| Compound | Symmetry | Theory | Result |
|---|---|---|---|
| TaC (100)–1L-GaTe interface | - | ML-r²SCAN+rVV10 | work of adhesion W_adh for rigid separation 0.56 J/m² |
| LaBe2B5O11 | Pna21, #33 | ML-r²SCAN | effective mass of electrons 21.7 m_e |